Surrogate-model predictions

1. 3C-SiC (F-43m), Se at a site normally held by Si adjacent to an interstitial Na atom: ML-HSE06 (remark: shallow levels aren't counted) E(+3/+2) − E_VBM 1.04 eV